Machine-learning estimates, not calculations

[ML-HSE06] monoclinic HfO2, interstitial Cr next to interstitial F (remark: shallow levels aren't counted): +2/+1 transition level relative to the CBM (downward) = 3.29 eV
[ML-HSE06] α-Al2O3, nearest-neighbor pair of the O vacancy and Li substituting for Al (remark: shallow levels aren't counted): depth of the +1/0 level below the CBM = 7.36 eV